Estimated by a model fitted to DFT

crystal, symmetry, case, theory, binding energy (positive if they attract) (Fermi level at mid-gap) [eV]
monoclinic HfO2, P21/c, interstitial Cu next to interstitial Li, estimated HSE06, 0.01